# Approximate values from a learned model for known or invented materials

We ran ML-r²SCAN on the (101) TiAg surface [P4/mmm, No. 123] and found that its work function φ is 4.27 eV.
When the (100) Mn₅Cd₅Te₈ surface [P4mm, No. 99] is calculated with ML-GGA-PBEsol, the work function φ is 4.56 eV.
We ran ML-r²SCAN on the (100) CoPd₃ surface [P4/mmm, No. 123] and found that its work function φ is 4.65 eV.
We ran ML-r²SCAN+rVV10 on the (10-10) surface of Ag6W [R-3] and found that its work function φ is 4.42 eV.